Approximate values: calculated results with some random noise added.

Estimated migration energy barrier Em parallel to the (0 0 1) plane for diffusion of interstitial O in boron nitride (P6_3/mmc, hexagonal, q = -2) (approximate DFT-r2SCAN): about 0.02 eV.
For a system consisting of the P4_2/mnm MnO2 (100)/P-3m1 MgAl2C2 (0001) heterojunction, the approximate r²SCAN+rVV10 with HSE06 band edges conduction band offset ΔEc (positive if lower in the substrate) is -1.15 eV.
[approximate r²SCAN+rVV10 with HSE06 band edges] The valence band offset ΔEv (positive if lower in the top layer) for 1L-PtTe2/1L-HfSSe (remark: unreliable, as it has next to no gap; this method failed a lab check: barrier for holes) is about -1.3 eV.
[approximate DFT-HSE06] The pairing energy (energy released on pairing) for Fermi level at the host's own trapped hole's level for Ge-site P next to a Ge vacancy (P_Ge–V_Ge) in α-quartz germanium dioxide (P3_121) (remark: the host may rearrange around P_Ge–v_Ge(+1); P_Ge–v_Ge can rearrange into a lower defect; v_Ge can rearrange into a lower defect) is 1.7 eV.
The approximate DFT-HSE06 barrier to long-range migration in three dimensions for vacancy-mediated Bi diffusion on the Ge sublattice in germanium (q = -2, unpaired electrons: 1) (remark: At the lowest form or the saddle a carrier is only weakly bound, and spreads over much of the supercell; The program warned of excitonic_instability at the lowest form or on the highest hop, so an electronic state may not be the lowest) is 1.3 eV.
According to approximate PBE0, the E(2-/3-) - E_VBM for a N vacancy next to the H interstitial (V_N–H_i) in β-silicon nitride (P6_3/m) equals 6.1 eV.
The approximate HSE06 + spin-orbit coupling prediction for the energy change on segregation from the bulk of the phosphorus impurity occupying silicon site 2 in plane 3, surrounded by 4 Si, at an amorphous Zr0.50Si0.50 contact on silicon (sample 2) is about -0.75 eV.
The value we adopt for the approximate DFT-r2SCAN pairing energy (energy released on pairing) for Mg_Ga (q = 0) + Sn_Ga (q = +1) -> (Mg_Ga–Sn_Ga) (q = +1) of Ga-site Mg next to Ga-site Sn (Mg_Ga–Sn_Ga) in monoclinic gallium oxide is 0.32 eV.
Based on approximate DFT-HSE06, the E(+/0) - E_VBM for antisite Ga on the As sublattice next to Ga-site Sn (Ga_As–Sn_Ga) in gallium arsenide (remark: Ga_As–Sn_Ga(+1) can rearrange into a lower defect; Ga_As–Sn_Ga(0) can rearrange into a lower defect) is estimated at -0.2 eV.
